Properties predicted by machine learning for materials that may not exist (not first-principles results)

Task: estimate the ML-r²SCAN result for AgRhSe2 (P2_12_12_1, orthorhombic).
Answer: total (electronic + ionic) dielectric constant 20

Task: estimate the ML-r²SCAN+rVV10 result for K5NaLi3LuI12 (C2, monoclinic).
Answer: total (electronic + ionic) dielectric constant 7

Q: What does ML-r²SCAN give for Ta2SnSb3RhO16 (R3m, rhombohedral)?
A: The total (electronic + ionic) dielectric constant is 14.

Q: What does ML-r²SCAN and HSE06 give for Ca2Mg(CO3)3 (C222_1, orthorhombic)?
A: The total (electronic + ionic) dielectric constant is 8.

Q: What does ML-r²SCAN and r²SCAN+rVV10 give for TeOBr4 (I4, tetragonal)?
A: The total (electronic + ionic) dielectric constant is 13.

Q: What does ML-r²SCAN give for glaserite-type Rb3YV2O8?
A: The total (electronic + ionic) dielectric constant is 12.

Task: estimate the ML-r²SCAN and r²SCAN+rVV10 result for Ba2As7Br (P2_1/m, monoclinic).
Answer: total (electronic + ionic) dielectric constant 13

Q: What does ML-r²SCAN and r²SCAN+rVV10 give for K6TlTe4Cl (P6_3mc, hexagonal)?
A: The total (electronic + ionic) dielectric constant is 8.

Task: estimate the ML-r²SCAN and r²SCAN+rVV10 result for AgMg2(SO3)2(OH)·H2O (P-1, triclinic).
Answer: total (electronic + ionic) dielectric constant 7

Q: What does ML-r²SCAN and HSE06 give for Sr5V3O13 (P6_3/m, hexagonal)?
A: The total (electronic + ionic) dielectric constant is 10.

Q: What does ML-r²SCAN give for LaCdAsO (R-3m)?
A: The total (electronic + ionic) dielectric constant is 22.

Q: What does ML-r²SCAN and r²SCAN+rVV10 give for BiYTe3 (P-3, trigonal)?
A: The total (electronic + ionic) dielectric constant is 25.